Al₂Zn₆Sr (0001) (R3̄m, rhombohedral) by ML-r²SCAN+rVV10 → electron work function 3.14 eV